Estimates for ideal, clean interfaces

With surrogate r2SCAN+rVV10, we obtain for cubic silicon(100)/hexagonal tungsten disulfide (0001) a separation work of 0.5 J m-2.

Calculations on tetragonal Ti<sub>5</sub>Si<sub>4</sub>(001)/rhombohedral bismuth(01-12) with surrogate r2SCAN+rVV10 yield a separation work of 1.9 J m-2.

Calculations on bcc tantalum(111)/hexagonal molybdenum disulfide (0001) with surrogate r2SCAN+rVV10 (remark: this method failed a lab check: work of separation) yield a separation work of 1.7 J m-2.

Calculations on cubic yttrium hexaboride (110)/cubic YPd<sub>3</sub>(110) with surrogate r2SCAN+rVV10 yield a separation work of 4.5 J m-2.

Calculations on cubic SrTl(110)/α-Pt<sub>2</sub>Si(100) with surrogate r2SCAN+rVV10 yield a separation work of 2.7 J m-2.

With surrogate r2SCAN+rVV10, we obtain for fcc silver(110)/tetragonal tantalum arsenide (101) a separation work of 1.9 J m-2.

Calculations on rhombohedral cesium dichloroiodide (01-12)/orthorhombic bismuth indate (010) with surrogate r2SCAN+rVV10 yield a separation work of 0.5 J m-2.

Calculations on P4132 Nb3Al2C(100) on Im-3m Li(100) with surrogate r2SCAN+rVV10 yield a separation work of 2.2 J m-2.

Calculations on delafossite PtCoO<sub>2</sub>(11-20)/cubic strontium chloride (111) with surrogate r2SCAN+rVV10 (remark: this method failed a lab check: work of separation) yield a separation work of 0.6 J m-2.

With surrogate r2SCAN+rVV10, we obtain for C2/m Sr2Ru3O10(10-1) on P4/nmm CaHBr(001) (remark: this method failed a lab check: work of separation) a separation work of 0.5 J m-2.

Calculations on Pm-3m HoTl(100) on Pnma SrCaSi(100) with surrogate r2SCAN+rVV10 (remark: this method failed a lab check: work of separation) yield a separation work of 1.5 J m-2.

Calculations on Fm-3m Co2FeAl(100) on P63/mmc PdTe(10-10) with surrogate r2SCAN+rVV10 yield a separation work of 2.4 J m-2.

With surrogate r2SCAN+rVV10, we obtain for B2 ErMg(100)/cubic aluminum phosphide (100) (remark: this method failed a lab check: work of separation) a separation work of 3.2 J m-2.

With surrogate r2SCAN+rVV10, we obtain for Fm-3m SrO(100) on Pnma PrScO3(101) a separation work of 1.1 J m-2.

Calculations on tetragonal tantalum phosphide (101)/hexagonal neodymium(0001) with surrogate r2SCAN+rVV10 yield a separation work of 3.3 J m-2.

With surrogate r2SCAN+rVV10, we obtain for lanthanum gallate (010) with a potassium(110) overlayer (remark: this method failed a lab check: a work of adhesion's change between two substrates) an ideal work of separation (W<sub>sep</sub>) of 1.7 J m-2.